Q: What does ML-r2SCAN+rVV10 give for Cu$_{2}$O(111) on top of TaON(111)?
A: The shortest distance across is 1.87 Å.

Task: estimate the ML-r2SCAN+rVV10 result for GaAs(110) on top of AlSb(100).
Answer: shortest distance across 2.44 Å

Q: What does ML-r2SCAN+rVV10 give for I4/mcm TlInTe2(100) on F-43m InP(111)B?
A: The shortest distance across is 2.70 Å.

Q: What does ML-r2SCAN+rVV10 give for cubic TaN(100) on top of Cu$_{2}$SnS$_{3}$(010)?
A: The shortest distance across is 2.48 Å.

Task: estimate the ML-r2SCAN+rVV10 result for C2/c Nb2O5(001) on Fd-3m Si(100).
Answer: shortest distance across 1.67 Å

Task: estimate the ML-r2SCAN+rVV10 result for I41/amd Sn(110) on Fd-3m FeCr2O4(110).
Answer: shortest distance across 2.14 Å

Q: What does ML-r2SCAN+rVV10 give for LiC(112) on top of SiSe$_{2}$(010)?
A: The shortest distance across is 2.89 Å.

Task: estimate the ML-r2SCAN+rVV10 result for F-43m SiGe(110) on I-42d CuInS2(101).
Answer: shortest distance across 2.18 Å

Q: What does ML-r2SCAN+rVV10 give for InBi(001) on top of MgPd(110)?
A: The shortest distance across is 2.72 Å.

Q: What does ML-r2SCAN+rVV10 give for GaPO$_{4}$(10$\bar{1}$0) on top of Li$_{3}$Sb(110)?
A: The shortest distance across is 1.86 Å.

Task: estimate the ML-r2SCAN+rVV10 result for Li$_{3}$P(10$\bar{1}$0) on top of Cu$_{2}$MgSiS$_{4}$(010).
Answer: shortest distance across 2.15 Å

Task: estimate the ML-r2SCAN+rVV10 result for MgBe$_{2}$N$_{2}$(0001) on top of NaH(100).
Answer: shortest distance across 1.77 Å

Q: What does ML-r2SCAN+rVV10 give for Ni$_{3}$Ge(110) on top of TiN(100), lattice match 2?
A: The shortest distance across is 1.91 Å.

Task: estimate the ML-r2SCAN+rVV10 result for Fm-3m CdF2(110) on Pm-3m PrCd(110).
Answer: shortest distance across 2.26 Å

Task: estimate the ML-r2SCAN+rVV10 result for Pm-3m CsBr(100) on I4/mmm Ba4Sb2O(001).
Answer: shortest distance across 3.29 Å

Task: estimate the ML-r2SCAN+rVV10 result for WP$_{2}$(021) on top of As(0001).
Answer: shortest distance across 2.40 Å

Task: estimate the ML-r2SCAN+rVV10 result for Im-3m Ta(110) on P21/m Ir4Si5(001).
Answer: shortest distance across 2.50 Å

Task: estimate the ML-r2SCAN+rVV10 result for NaInSe$_{2}$(10$\bar{1}$4) on top of SrBiO$_{3}$(010).
Answer: shortest distance across 2.09 Å

Q: What does ML-r2SCAN+rVV10 give for Pt(111) on top of HgZnTe$_{2}$(100) [P$\bar{4}$m2] [zincblende (110)]?
A: The shortest distance across is 2.52 Å.

Task: estimate the ML-r2SCAN+rVV10 result for HgCdTe$_{2}$(001) [zincblende (100)] on top of TaC(100).
Answer: shortest distance across 2.59 Å

Task: estimate the ML-r2SCAN+rVV10 result for NiB(010) on top of HoHg(100).
Answer: shortest distance across 2.50 Å

Q: What does ML-r2SCAN+rVV10 give for AlF$_{3}$(01$\bar{1}$2) on top of LaGa$_{2}$(10$\bar{1}$1)?
A: The shortest distance across is 2.35 Å.

Task: estimate the ML-r2SCAN+rVV10 result for Pm-3m TaIr3(110) on P213 RuSi(110).
Answer: shortest distance across 2.37 Å

Q: What does ML-r2SCAN+rVV10 give for CsHgF$_{3}$(110) on top of HfS$_{2}$(0001)?
A: The shortest distance across is 2.81 Å.

Task: estimate the ML-r2SCAN+rVV10 result for orthorhombic BaTiO$_{3}$(100) on top of Ti$_{6}$O(0001), lattice match 4.
Answer: shortest distance across 2.04 Å

Q: What does ML-r2SCAN+rVV10 give for Pnna GeAsSe(001) on Pm-3m Ca3BiN(110)?
A: The shortest distance across is 2.96 Å.

Q: What does ML-r2SCAN+rVV10 give for P6/mmm LaCu2(10-11) on Fm-3m Pt(111), fit 4?
A: The shortest distance across is 2.48 Å.

Task: estimate the ML-r2SCAN+rVV10 result for NiAs(10$\bar{1}$0) on top of ThN(100).
Answer: shortest distance across 2.88 Å

Q: What does ML-r2SCAN+rVV10 give for NaMgF$_{3}$(001) on top of AlAsO$_{4}$(0001)?
A: The shortest distance across is 1.73 Å.

Q: What does ML-r2SCAN+rVV10 give for AlAs(110) on top of SrY$_{2}$O$_{4}$(100)?
A: The shortest distance across is 1.72 Å.

Task: estimate the ML-r2SCAN+rVV10 result for Mg(0001) on top of Cu(100).
Answer: shortest distance across 2.53 Å

Task: estimate the ML-r2SCAN+rVV10 result for SmSF(001) on top of InGaP$_{2}$(112) [zincblende (110)].
Answer: shortest distance across 2.56 Å